MgRh on Si(001); ML-r²SCAN with HSE06 band edges (remark: this method failed a lab check); ΦBn 0.53 eV
ErSi/GaN (0001) contact; ML-r²SCAN with HSE06 band edges (remark: this method failed a lab check; 4f levels left out); ΦBn 0.62 eV